# Neural-network predictions for materials that may not exist (not simulated directly)

[an ML model of a dielectric-dependent hybrid+SOC] PbSn0.5Ti0.5O3/LaAl0.25Sc0.75O3 on SrTiO3(001) (remark: this method failed a lab check): ΔEv (PbSn0.5Ti0.5O3 relative to LaAl0.25Sc0.75O3) = 0.84 eV
[ML-r²SCAN with hybrid band edges] a-Ca2Ga2O5/4H-SiC (remark: a learned potential made the glass; this method failed a lab check): ΔEc (Ca2Ga2O5 relative to 4H-SiC) = -0.60 eV
[ML-r²SCAN+rVV10] glassy Ge20Sb9Se71 (remark: a learned potential made the glass): elastic modulus (E) = 14.6 GPa
[ML-r²SCAN+U+rVV10] Al2Ga2As2O9 (No. 55): predicted band-gap energy = 3.98 eV
[ML-DFT (r2SCAN)] Be2NdAgF8 (No. 4), (1 0 0) facet (remark: 4f levels left out): valence band maximum below the vacuum level = 7.09 eV
[ML-DFT (PBEsol)] Pu3Si2 (No. 14): bulk modulus B0 = 85 GPa
[ML-r²SCAN+rVV10] C6H13NO4 (No. 13): predicted band-gap energy = 5.39 eV
[an ML model of a dielectric-dependent hybrid+SOC] La0.5Y0.5Al0.5In0.5O3/sodium antimonate heterojunction, (001) orientation, at the in-plane lattice constant of SrTiO3 (remark: this method failed a lab check): ΔEv (La0.5Y0.5Al0.5In0.5O3 relative to NaSbO3) = 0.60 eV
[ML-r²SCAN+U] Mo2ZrTaO8 (P21/m): ΔHf = -2.75 eV/atom
[ML-hybrid DFT (HSE06)] Ga4KRb3O8 (No. 14), native rubidium interstitial (Rb_{i}) (remark: further charges may be stable): charge-state transition level (+1/0) referenced to the VBM = 4.59 eV
[ML-DFT (r2SCAN)] Sc4Au3Ge (R-3m): G = 34.3 GPa
[ML-r²SCAN+U, with HSE06's ε∞] KNaMgO2 (Ibam): static relative permittivity = 8.8